Surrogate-model predictions

TiSi(210) (FeB structure) covered by Pt(001); ML-estimated r²SCAN+rVV10 (remark: this method has passed no lab check, and failed one on pairs that react); work of separation 4.73 J/m²
Ti$_3$AlN(100) grown on BeTe(100); ML-estimated r²SCAN+rVV10 (remark: this method failed a lab check: work of separation); work of separation 2 J/m²
CuAu$_3$(100) grown on Na(100); ML-estimated r²SCAN+rVV10; work of separation 1.54 J/m²
PdAs$_2$(110) grown on HoAs(100); ML-estimated r²SCAN+rVV10; work of separation 1.23 J/m²
Pm-3m TiRe(100) on Pbcm TlF(001); ML-estimated r²SCAN+rVV10 (remark: this method failed a lab check: work of separation); work of separation 1.48 J/m²
Y$_2$SiO$_5$(001) (X2 oxyorthosilicate structure) covered by V(110); ML-estimated r²SCAN+rVV10 (remark: this method failed a lab check: a work of adhesion's change between two substrates); work of separation 1.54 J/m²
LaSb(100) grown on Bi$_{12}$SiO$_{20}$(100); ML-estimated r²SCAN+rVV10 (remark: this method failed a lab check: work of separation); work of separation 1.27 J/m²
CrO$_2$(101) grown on Ag(110); ML-estimated r²SCAN+rVV10; work of separation 1.61 J/m²
MoB(001) grown on ScGe$_2$(021); ML-estimated r²SCAN+rVV10; work of separation 2.66 J/m²
Rb$_2$CaH$_4$(001) grown on SrS(100); ML-estimated r²SCAN+rVV10; work of separation 0.54 J/m²
P-3m1 HfTe2(0001) on P63/mmc PtSn(10-10); ML-estimated r²SCAN+rVV10; work of separation 0.47 J/m²
Fm-3m Pb(100) on Pm-3n Mo3Ga(111); ML-estimated r²SCAN+rVV10; work of separation 2.49 J/m²
Fd-3m La2Sn2O7(100) on Fm-3m SrTe(100); ML-estimated r²SCAN+rVV10; work of separation 1.29 J/m²
P6/mmm ScB2(0001) on Ccce AuSn4(010); ML-estimated r²SCAN+rVV10; work of separation 2.53 J/m²
Os(0001) on S-ended Ti2SC(0001) (211 MAX structure); ML-estimated r²SCAN+rVV10 (remark: this method has passed no lab check, and failed one on pairs that react); work of separation 2.47 J/m²
LaYO$_3$(001) grown on InP(100); ML-estimated r²SCAN+rVV10; work of separation 1.1 J/m²
Pnma La2TiO5(100) on F-43m YPtSb(110); ML-estimated r²SCAN+rVV10; work of separation 1.27 J/m²
YGa$_2$(10$\bar{1}$1) grown on HfRu(100); ML-estimated r²SCAN+rVV10; work of separation 3.62 J/m²
Nb$_2$GaC(0001) grown on rhombohedral Ga$_2$O$_3$(0001); ML-estimated r²SCAN+rVV10 (remark: this method failed a lab check: work of separation); work of separation 2.23 J/m²
Al(111) grown on trigonal GeO$_2$(01$\bar{1}$1); ML-estimated r²SCAN+rVV10 (remark: this method failed a lab check: work of separation); work of separation 2.56 J/m²
WC(10$\bar{1}$1) grown on monoclinic MoO$_2$(100); ML-estimated r²SCAN+rVV10; work of separation 2.78 J/m²
Na(100) grown on rhombohedral InSe(0001); ML-estimated r²SCAN+rVV10 (remark: this method failed a lab check: work of separation); work of separation 0.56 J/m²
Nb$_3$B$_2$(100) grown on cubic ZnS(110); ML-estimated r²SCAN+rVV10 (remark: this method failed a lab check: work of separation); work of separation 2.06 J/m²
Hf(10$\bar{1}$1) grown on TiRu(110); ML-estimated r²SCAN+rVV10; work of separation 4.33 J/m²
CuAu(101) grown on ZrS$_2$(0001); ML-estimated r²SCAN+rVV10 (remark: this method failed a lab check: work of separation); work of separation 0.82 J/m²
trigonal SiO$_2$(10$\bar{1}$0) grown on AlInN$_2$(010) [wurtzite (10-10)]; ML-estimated r²SCAN+rVV10; work of separation 3.2 J/m²
MoB$_2$(01$\bar{1}$2) (rhombohedral MoB$_2$ structure) covered by Ca(111); ML-estimated r²SCAN+rVV10 (remark: this method has passed no lab check, and failed one on pairs that react); work of separation 2.36 J/m²
Y$_2$C$_3$(110) grown on Pt(111); ML-estimated r²SCAN+rVV10; work of separation 3.6 J/m²
Y-terminated YB$_2$(11$\bar{2}$1) (aluminium diboride structure) covered by K(110); ML-estimated r²SCAN+rVV10 (remark: this method has passed no lab check, and failed one on pairs that react); work of separation 0.58 J/m²
Pnnm NiSb2(010) on Fm-3m Al(111); ML-estimated r²SCAN+rVV10; work of separation 1.15 J/m²
ZrGe(001) grown on KMgH$_3$(100); ML-estimated r²SCAN+rVV10 (remark: this method failed a lab check: work of separation); work of separation 0.58 J/m²
P63/mmc Na3As(0001) on Cmcm Ca3VN3(010); ML-estimated r²SCAN+rVV10; work of separation 0.85 J/m²